Surrogate-model predictions

| Crystal | Space group | System | Functional | Remark | Transition level above valence band (-2/-3) [eV] |
|---|---|---|---|---|---|
| rhombohedral LaAlO₃ | R3̄c | Li_{Al}-Ti_{La} associate | surrogate HSE06 | shallow levels aren't counted | 4.96 |